Estimated by a model fitted to DFT

ML-predicted r²SCAN+rVV10 predicts that the interface between rhenium (0001) and wolframite-type indium tantalate (010) (remark: this method failed a lab check: a work of adhesion's change between two substrates) has a separation work of 1.89 J/m2.